formula	functional	remark	unrelaxed work of adhesion [J m-2]
crystalline RuScN2/amorphous HfSiO4 stack, interfacial oxygen 7 nm⁻²	ML-DFT-r2SCAN	a learned potential made the glass	2.38